{"formula": "orthorhombic Zn₅GaAl₂", "sg": "Pbam, no. 55", "xc": "ML-DFT-r2SCAN", "colour CIELAB (L*)": 92}